Within ML-GW (G₀W₀@r2SCAN), YOF [P4/nmm] is found to have an estimated band gap of 7.73 eV. Hg3BeS4 [P4_2/mcm] was studied in ML-HSE06, where its estimated band gap equals 1.28 eV. KSm5S8 [C2/m] was studied in ML-GW (G₀W₀@r2SCAN) (remark: 4f levels left out), where its estimated band gap equals 3.39 eV. SrSb2O6 [P-31m] was studied in ML-HSE06, where its estimated band gap equals 4.86 eV.